Read every value below as a machine-learned estimate of what the stated method would give, not as a calculation or measurement. Some random noise has been added.

Checked the ML-predicted r2SCAN segregation energy (energy change on moving the dopant from inside the semiconductor to its most stable interface site) for substitutional Mg on the Si site at the boundary between Si(001) and a film of amorphous Y0.6B0.4O1.5 (remark: an idealized interface; a learned potential made the glass) and got about -1.2 eV.
Our ML-predicted r2SCAN estimate of the dopant segregation energy for Gd on SiGe(001) with a single N interstitial at the interface (remark: an idealized interface) is about -4.4 eV.
[ML-predicted r2SCAN] The best-site segregation energy (interface minus semiconductor interior) for the LaSe/SiGe(001) interface with one F atom in an interstitial position (remark: an idealized interface) is about -2.35 eV.
Method: ML-predicted r2SCAN; property: interfacial segregation energy (energy at the preferred interface site, taking the semiconductor interior as zero); structure: an interstitial C atom at the interface that Ge(110) forms with Zr5Si3 (Mn5Si3 type) (remark: an idealized interface); value: -2.9 eV.
Checked the ML-predicted r2SCAN interfacial segregation energy (energy at the preferred interface site, taking the semiconductor interior as zero) for amorphous Nb0.9Ti0.1O2.45 on SiGe(001) with the Sn-on-Si substitution at the interface (remark: an idealized interface; a learned potential made the glass) and got about -0.17 eV.
For an interface between Li (bcc) and Ge(001) containing H at an interstitial site (remark: an idealized interface), ML-predicted r2SCAN gives the best-site segregation energy as -1.4 eV.
What does ML-predicted r2SCAN give for the interface segregation energy (lowest-energy interface site minus semiconductor bulk site) of interstitial Na at the plane of contact between Ga and SiGe(001) (remark: an idealized interface)? -1.6 eV.
The ML-predicted r2SCAN data give the dopant segregation energy for interstitial Fe at the junction of ZrSi and Ge(111) (remark: an idealized interface) as -3.11 eV.
The interface segregation energy (lowest-energy interface site minus semiconductor bulk site) that ML-predicted r2SCAN assigns to the Ga_Si substitutional defect at the interface between HfIr3 (relaxed from COD 1522740) and Si(001) (remark: an idealized interface) is -1.14 eV.
ML-predicted r2SCAN interfacial segregation energy (energy at the preferred interface site, taking the semiconductor interior as zero) for a single vanadium interstitial sitting between the Ca film and the SiGe(110) surface (remark: an idealized interface): -0.7 eV.
In this work, the bulk-to-interface transfer energy (dopant energy at the best interface site minus that in the semiconductor) for Al at a site normally held by Si placed at the HfGe (FeB type)-on-Si(111) interface (remark: an idealized interface) at the ML-predicted r2SCAN level is -1.53 eV.
The segregation energy per dopant atom that ML-predicted r2SCAN assigns to Be on the Si sublattice in the interfacial region of amorphous Al2Mg2O5/Si(001) (remark: an idealized interface; a learned potential made the glass) is -0.60 eV.
